1. C15H8BrCl2FO [Pc]: ML-r²SCAN+rVV10 shifted to the HSE06 gap direct absorption at 589 nm 0 per μm
2. monoclinic Sr2PdCrO6 [C2/m]: ML-r²SCAN shifted to the HSE06 gap direct absorption at 589 nm 1 per μm
3. tetragonal CsAuC2 [P4/mmm]: ML-r²SCAN shifted to the HSE06 gap direct absorption at 589 nm 0 per μm
4. orthorhombic Fr3MgCd4P7 [F222]: ML-r²SCAN+rVV10 shifted to the HSE06 gap direct absorption at 589 nm 4 per μm
5. monoclinic Rb2TlEuF6 [P2_1/c]: ML-r²SCAN shifted to the HSE06 gap direct absorption at 589 nm 0 per μm
6. monoclinic FrVSb2S7 [C2]: ML-r²SCAN+rVV10 shifted to the HSE06 gap direct absorption at 589 nm 0 per μm
7. Mg7Al2PdO12 [Fd-3m]: ML-r²SCAN shifted to the HSE06 gap direct absorption at 589 nm 0 per μm
8. tetragonal Li3TaTe4 [I-42m]: ML-r²SCAN+rVV10 shifted to the HSE06 gap direct absorption at 589 nm 0 per μm
9. cubic Ba2BiNbO6 [Fm-3m]: ML-r²SCAN shifted to the HSE06 gap direct absorption at 589 nm 0 per μm
10. triclinic RbAsBrF3 [P-1]: ML-r²SCAN shifted to the HSE06 gap direct absorption at 589 nm 0 per μm
11. monoclinic TiZr2Se2S4 [Pc]: ML-r²SCAN+rVV10 shifted to the HSE06 gap direct absorption at 589 nm 18 per μm
12. rhombohedral CeZnAsN [R-3m]: ML-r²SCAN shifted to the HSE06 gap direct absorption at 589 nm 43 per μm
13. RbAlGeO4 [Imm2]: ML-r²SCAN shifted to the HSE06 gap direct absorption at 589 nm 0 per μm
14. orthorhombic KNaMg2H2F4 [Cmmm]: ML-r²SCAN+rVV10 shifted to the HSE06 gap direct absorption at 589 nm 0 per μm
15. triclinic Si9H9N3O5 [P-1]: ML-r²SCAN+rVV10 shifted to the HSE06 gap direct absorption at 589 nm 0 per μm
16. monoclinic YBi3Te6 [P2_1/m]: ML-r²SCAN+rVV10 shifted to the HSE06 gap direct absorption at 589 nm 41 per μm
17. monoclinic Cu3Y2MoO6 [C2/m]: ML-r²SCAN+U shifted to the HSE06 gap direct absorption at 589 nm 0 per μm
18. Ta3Tl3ZnTeO13 [P21/m]: ML-r²SCAN shifted to the HSE06 gap direct absorption at 589 nm 0 per μm
19. BiCrO3 [R-3c]: ML-r²SCAN+U shifted to the HSE06 gap direct absorption at 589 nm 0 per μm
20. monoclinic TiSnO4 [Cm]: ML-r²SCAN shifted to the HSE06 gap direct absorption at 589 nm 0 per μm
21. orthorhombic K15NaLi2As6 [Pbcm]: ML-r²SCAN+rVV10 shifted to the HSE06 gap direct absorption at 589 nm 12 per μm
22. tetragonal Ag2BeSnS4 [I-4]: ML-r²SCAN+rVV10 shifted to the HSE06 gap direct absorption at 589 nm 1 per μm
23. rhombohedral RbLiBiBr5 [R3]: ML-r²SCAN+rVV10 shifted to the HSE06 gap direct absorption at 589 nm 0 per μm
24. monoclinic KNa2LiGe2Ti2Si8O24 [Cc]: ML-r²SCAN+U shifted to the HSE06 gap direct absorption at 589 nm 0 per μm